## SiTe₂ [No. 60]
ML-HSE06 results
remark: without LO-TO splitting
highest zone-center phonon: 427 cm⁻¹